Rough figures, taken from calculations and perturbed at random

At the approximate r2SCAN level, Mn_i, q = +2 in La2O3 [P-3m1] (hexagonal, unpaired electrons: 5) (remark: The lowest form's or the saddle's largest moves, in the smaller cell and then in HSE06, add up to over 0.8 Å, so HSE06's value is less sure) shows a hopping barrier for long-range diffusion (within the (0 0 1) plane) of 0.95 eV.

According to approximate HSE06, N at an interstitial site in the first coordination shell of the Si_Hf substitutional defect in monoclinic HfO2 [P21/c] (remark: N_i can rearrange into a lower defect) has a binding energy (positive if they attract) (between neutral defects) of 0.69 eV.

According to approximate HSE06, the scandium vacancy paired with a hydrogen atom at an interstitial site in bixbyite Sc2O3 (remark: the host may rearrange around v_Sc–H_i(+2); the host may rearrange around v_Sc(+2); a lower state of v_Sc(+2) may be missing) has a binding energy (positive if they attract) (Fermi level at the host's own trapped hole's level) of 0.35 eV.

At the approximate r2SCAN level, the Ti_Ni–V_Ni complex in NiSi (orthorhombic) (remark: The lowest form has the vacancy as far from the guest as the definition allows, so they may repel, and be kept together only by the definition) shows an activation energy for migration (along [0 1 0]) of 2.14 eV.

According to approximate HSE06, a S_O substitution in beta-Ga2O3 [C2/m] (remark: S_O(+4) may not be converged; the host may rearrange around S_O(+4)) has a +4/+2 thermodynamic level below the CBM of 3.32 eV.

According to approximate HSE06, Mg on Al's site next to interstitial H in rhombohedral LaAlO3 [R-3c] has a binding energy of the neutral pair of 5.51 eV.

At the approximate r2SCAN level, the O interstitial in CoSi2 [Fm-3m] (fluorite-type) shows a migration enthalpy (in all three dimensions) of 1.1 eV.

At the approximate HSE06 level, the Sc_Al-V_Al pair in wurtzite AlN (remark: Sc_Al–v_Al can rearrange into a lower defect) shows a transition level above valence band (-2/-3) of 3 eV.

At the approximate HSE06 level, Li substituting for Zn next to Li at a site normally held by Zn in wurtzite ZnO shows a ε(-1/-2) − E_V of 1.15 eV.

According to approximate HSE06, the first-neighbour pair formed by a single F vacancy and a single Y atom replacing Ca in fluorite CaF2 has a binding energy, neutral complex from neutral partners of 1.57 eV.

At the approximate HSE06 level, a sulfur atom occupying a silicon site next to a silicon interstitial in diamond cubic Si (remark: S_Si–Si_i(0) has rearranged away from the named sites) shows a binding energy with pair and constituents neutral of 3.97 eV.

At the approximate HSE06 level, O substituting for P with Zn on the In sublattice as its nearest neighbour in zinc-blende InP [F-43m] shows a binding energy for O_P(+1) + Zn_In(-1) → O_P–Zn_In(0) of 0.68 eV.

According to approximate HSE06, a complex of Al substituting for Ga and a Zn_Ga substitution in crystalline InGaZnO4, with Ga and Zn ordered in rows has a defect-pair binding energy for Al_Ga(0) + Zn_Ga(0) → Al_Ga–Zn_Ga(0) of 0.08 eV.

At the approximate r2SCAN level, gold migration by the interstitial mechanism in SiC [P63mc] (4H, charge -1) shows a diffusion barrier (within the (0 0 1) plane) of 1.71 eV.

According to approximate HSE06, the Bi_Ge substitutional defect in the first coordination shell of a single Ge vacancy in Ge-I has a binding energy (positive if they attract) (Bi_Ge(+1) + v_Ge(-1) → Bi_Ge–v_Ge(0)) of 1.5 eV.

At the approximate r2SCAN level, the Ni_Ru-V_Ru pair in Ru (hcp) shows a migration barrier (in all three dimensions) of 2.27 eV.